Values estimated by a neural network for materials that may not exist

At the ML-r²SCAN+rVV10 level, SrLaHf3Te3 (space group P21) shows a largest phonon DOS gap of 4 1/cm.
According to ML-r2SCAN meta-GGA, AgMn<sub>4</sub>Hf<sub>3</sub> (space group No. 166) has an interband ε<sub>2</sub> at 1.25 eV of 30.9.
At the ML-r2SCAN meta-GGA level, Ga<sub>2</sub>Mg<sub>2</sub>Si (space group No. 127) shows an interband ε<sub>2</sub> at 1.5 eV of 27.6.
According to ML-r²SCAN+rVV10, Bi<sub>2</sub>Cu<sub>15</sub>La<sub>6</sub>Se<sub>6</sub>S<sub>10</sub> (space group No. 12) has a Poisson ratio of 0.310.
According to ML-r2SCAN meta-GGA, YSr<sub>7</sub> (space group No. 121) has an ε<sub>2</sub> at 633 nm of 6.7.
At the ML-r2SCAN meta-GGA level, CeAg5Si2 (space group Immm) shows a ħω_p (intraband, unscreened) of 4.23 eV.
At the ML-r2SCAN meta-GGA level, Th5In5BS12 (space group I4/mmm) shows a total solar absorptance of an opaque surface of 66.4 %.
According to ML-r2SCAN meta-GGA, InTi<sub>3</sub>C<sub>2</sub> MAX phase has a lowest plasma frequency ω<sub>p</sub> of 1.80 eV.
At the ML-r²SCAN+rVV10 level, BaPd<sub>2</sub>K<sub>2</sub> (space group No. 127) shows a 550 nm reflectance of 40.5 %.
According to ML-r2SCAN meta-GGA, GaAl2Sb3 (space group Cc) has a binding energy E<sub>pol</sub> of a hole polaron of 3.8 meV.
According to ML-r2SCAN meta-GGA, RhMg<sub>2</sub>Ca (space group No. 62) has an atomisation energy per atom including spin-orbit effects of 3.10 eV per atom.
According to ML-r²SCAN+U, CrRbF<sub>3</sub> (space group No. 12) has a largest phonon DOS gap of 23 1/cm.